Machine-learning estimates, not calculations

At the ML-r2SCAN+rVV10 level, MgCu$_2$(111) [Fd$\bar{3}$m] on top of ZnCr$_2$O$_4$(100) [Fd$\bar{3}$m] (remark: this method failed a lab check: work of separation) shows an ideal work of separation (W$_{sep}$) of 2.75 J/m^2. At the ML-r2SCAN+rVV10 level, TaSi$_2$(10$\bar{1}$0) [P6$_4$22] on top of TiTe$_2$(0001) [P$\bar{3}$m1] shows an ideal work of separation (W$_{sep}$) of 1.31 J/m^2. At the ML-r2SCAN+rVV10 level, P63/mcm Sc5Ge3(0001) on P63/mmc Re(0001) shows an ideal work of separation (W$_{sep}$) of 3.54 J/m^2. At the ML-r2SCAN+rVV10 level, Cd(10$\bar{1}$1) [P6$_3$/mmc] on top of HgIn(01$\bar{1}$2) [R$\bar{3}$m] shows an ideal work of separation (W$_{sep}$) of 1.14 J/m^2. At the ML-r2SCAN+rVV10 level, Hf$_3$AlN(010) [Cmcm] on top of BeTe(110) [F$\bar{4}$3m] (remark: this method failed a lab check: work of separation) shows an ideal work of separation (W$_{sep}$) of 2.01 J/m^2. At the ML-r2SCAN+rVV10 level, R-3c Zr3O(10-11) on Fm-3m RbBr(100) (remark: this method failed a lab check: work of separation) shows an ideal work of separation (W$_{sep}$) of 0.59 J/m^2. According to ML-r2SCAN+rVV10, tetragonal Cu2ZnGeS4(001) deposited on orthorhombic CaTiO3(010) has an ideal work of separation (W$_{sep}$) of 0.96 J/m^2. According to ML-r2SCAN+rVV10, CdS(100) [F$\bar{4}$3m] on top of AgLaOS(001) [P4/nmm] has an ideal work of separation (W$_{sep}$) of 1.37 J/m^2. According to ML-r2SCAN+rVV10, Fm-3m VH2(110) on Pnma ThS2(100) (remark: this method failed a lab check: work of separation) has an ideal work of separation (W$_{sep}$) of 1.2 J/m^2. According to ML-r2SCAN+rVV10, P63/mmc La(0001) on I-42d SiO2(101) (remark: this method failed a lab check: work of separation) has an ideal work of separation (W$_{sep}$) of 2.71 J/m^2. According to ML-r2SCAN+rVV10, SrCaSi(001) [Pnma] on top of Ba$_2$NF(10$\bar{1}$4) [R$\bar{3}$m] has an ideal work of separation (W$_{sep}$) of 0.77 J/m^2. According to ML-r2SCAN+rVV10, TaMoN(001) [P4/nmm] on top of AgInS$_2$(101) [I$\bar{4}$2d] (remark: this method failed a lab check: work of separation) has an ideal work of separation (W$_{sep}$) of 1.24 J/m^2. According to ML-r2SCAN+rVV10, MoC(10$\bar{1}$0) [P$\bar{6}$m2] on top of SnSb$_2$Te$_4$(0001) [R$\bar{3}$m] (remark: this method failed a lab check: work of separation) has an ideal work of separation (W$_{sep}$) of 0.59 J/m^2. According to ML-r2SCAN+rVV10, a Rh(111)/NaTaO$_3$(010) stack (remark: this method failed a lab check: a work of adhesion's change between two substrates) has a separation work of 0.8 J/m^2. According to ML-r2SCAN+rVV10, Hf$_5$Si$_3$(10$\bar{1}$0) [P6$_3$/mcm] on top of TiSi$_2$(010) [Cmcm] has an ideal work of separation (W$_{sep}$) of 4.16 J/m^2. According to ML-r2SCAN+rVV10, P-3m1 Ba5Ta4O15(0001) on P4/nmm PbClF(001) has an ideal work of separation (W$_{sep}$) of 0.31 J/m^2. At the ML-r2SCAN+rVV10 level, CaAg(111) [Cmcm] on top of YGe(010) [Cmcm] shows an ideal work of separation (W$_{sep}$) of 1.62 J/m^2. At the ML-r2SCAN+rVV10 level, K$_2$Se(110) [Fm$\bar{3}$m] on top of NaScO$_2$(10$\bar{1}$4) [R$\bar{3}$m] shows an ideal work of separation (W$_{sep}$) of 0.39 J/m^2. At the ML-r2SCAN+rVV10 level, an Au(001)/BaO(110) stack (remark: this method failed a lab check: a work of adhesion's change between two substrates) shows a separation work of 1.04 J/m^2. At the ML-r2SCAN+rVV10 level, Ru(10$\bar{1}$0) [P6$_3$/mmc] on top of ScGe(001) [Cmcm] shows an ideal work of separation (W$_{sep}$) of 3.65 J/m^2. At the ML-r2SCAN+rVV10 level, PrHg(110) [Pm$\bar{3}$m] on top of BaAg$_5$(11$\bar{2}$1) [P6/mmm] shows an ideal work of separation (W$_{sep}$) of 1.61 J/m^2. At the ML-r2SCAN+rVV10 level, PdGa(100) [P2$_1$3] on top of Zr$_3$Si(100) [P4$_2$/n] shows an ideal work of separation (W$_{sep}$) of 3.1 J/m^2. According to ML-r2SCAN+rVV10, La$_4$Ti$_3$O$_{12}$(01$\bar{1}$2) [R$\bar{3}$] on top of PbSb$_2$O$_6$(11$\bar{2}$0) [P$\bar{3}$1m] has an ideal work of separation (W$_{sep}$) of 1.26 J/m^2. According to ML-r2SCAN+rVV10, P63/mmc Ti(10-10) on C2/c YNbO4(010) (remark: this method failed a lab check: work of separation) has an ideal work of separation (W$_{sep}$) of 2.37 J/m^2.